Surrogate-model predictions

Cr(110) bonded to molybdenum disilicide-type WSi2(001) was studied in ML-r²SCAN+rVV10 (remark: this method has passed no lab check, and failed one on pairs that react), where its separation work equals 4.01 J/m². antifluorite Ir2P(110) grown on orthorhombic MoO3(100) was studied in ML-r²SCAN+rVV10 (remark: this method failed a lab check: work of separation), where its ideal work of separation (W_sep) equals 0.99 J/m². Within ML-r²SCAN+rVV10, pyrite-type PtAs2(110) grown on cubic BaSnO3(100) is found to have an ideal work of separation (W_sep) of 0.99 J/m². Within ML-r²SCAN+rVV10, AgMg(110) on B2O3(01−11) (trigonal boria structure) (remark: this method failed a lab check: a work of adhesion's change between two substrates) is found to have a separation work of 0.46 J/m². rhombohedral LaCuO2(01-12) grown on orthorhombic Sn2S3(001) was studied in ML-r²SCAN+rVV10, where its ideal work of separation (W_sep) equals 0.48 J/m². Within ML-r²SCAN+rVV10, β-Mo2N(001) grown on hexagonal Mg(10-10) is found to have an ideal work of separation (W_sep) of 2.58 J/m². B2 HoMg(100) grown on tetragonal RbAlF4(100) was studied in ML-r²SCAN+rVV10 (remark: this method failed a lab check: work of separation), where its ideal work of separation (W_sep) equals 1.03 J/m². Within ML-r²SCAN+rVV10, tetragonal MnIr(101) grown on hexagonal BeO(0001)A (remark: this method failed a lab check: work of separation) is found to have an ideal work of separation (W_sep) of 2.24 J/m². hexagonal LiPd(0001) grown on fcc Th(111) was studied in ML-r²SCAN+rVV10, where its ideal work of separation (W_sep) equals 3.42 J/m². Pd(001) on PbWO4(001) (scheelite structure) was studied in ML-r²SCAN+rVV10 (remark: this method failed a lab check: a work of adhesion's change between two substrates), where its separation work equals 0.94 J/m². cubic SiGe(110) grown on antifluorite Mg2Si(111) was studied in ML-r²SCAN+rVV10, where its ideal work of separation (W_sep) equals 1.11 J/m². hexagonal Ti(10-11) grown on L10 NbIr(110) was studied in ML-r²SCAN+rVV10, where its ideal work of separation (W_sep) equals 5.43 J/m². Within ML-r²SCAN+rVV10, P42/mnm CrO2(101) on R-3 CaPtF6(01-12) (remark: this method failed a lab check: work of separation) is found to have an ideal work of separation (W_sep) of 1 J/m². bcc W(111) grown on hexagonal LaCu2(0001) was studied in ML-r²SCAN+rVV10, where its ideal work of separation (W_sep) equals 4.76 J/m². Within ML-r²SCAN+rVV10, R-3c Zr3O(0001) on P63/mmc Ho(0001) is found to have an ideal work of separation (W_sep) of 2.98 J/m². Within ML-r²SCAN+rVV10, I41md NbAs(001) on Fm-3m InTe(100) is found to have an ideal work of separation (W_sep) of 2.61 J/m². Within ML-r²SCAN+rVV10, tetragonal Rb2HgO2(001) grown on cubic BaZrO3(100) is found to have an ideal work of separation (W_sep) of 1.86 J/m². Within ML-r²SCAN+rVV10, orthorhombic Sr3Sn2O7(100) grown on tetragonal ZnGeAs2(100) is found to have an ideal work of separation (W_sep) of 0.96 J/m². hexagonal Re(0001) grown on hexagonal Mo2GaC(0001) was studied in ML-r²SCAN+rVV10, where its ideal work of separation (W_sep) equals 5.68 J/m². cubic GaSb(110) grown on cubic CaSe(100) was studied in ML-r²SCAN+rVV10, where its ideal work of separation (W_sep) equals 0.37 J/m². Within ML-r²SCAN+rVV10, Cu3Au(111) bonded to valentinite-type Sb2O3(100) (remark: this method failed a lab check: a work of adhesion's change between two substrates) is found to have a separation work of 0.52 J/m². orthorhombic PdSi(011) grown on monoclinic Nb2O5(100) was studied in ML-r²SCAN+rVV10 (remark: this method failed a lab check: work of separation), where its ideal work of separation (W_sep) equals 1.11 J/m². Within ML-r²SCAN+rVV10, cubic LaH2(111) grown on cubic AlP(110) (remark: this method failed a lab check: work of separation) is found to have an ideal work of separation (W_sep) of 1.34 J/m². Within ML-r²SCAN+rVV10, Ti(0001) on LaGaO3(010) (orthorhombic perovskite structure) (remark: this method failed a lab check: a work of adhesion's change between two substrates) is found to have a separation work of 4.89 J/m².